Estimates for ideal, clean interfaces

| Crystal | Theory | Remark | Work of separation (WoS) [J/m2] |
|---|---|---|---|
| Pnma TiSi(110) on Pnma Na2S5(011) | ML-estimated r2SCAN+rVV10 | this method failed a lab check: work of separation | 1.7 |
| Pnnm RuAs2(010) on P-3m1 SrMg2N2(0001) | ML-estimated r2SCAN+rVV10 | - | 1.1 |
| P63/mmc RhTe(10-10) on P-62m Pd2Si(10-10) | ML-estimated r2SCAN+rVV10 | - | 1.7 |
| Fm-3m Pt(111) on C2/m Pt3Si(110) | ML-estimated r2SCAN+rVV10 | - | 3.7 |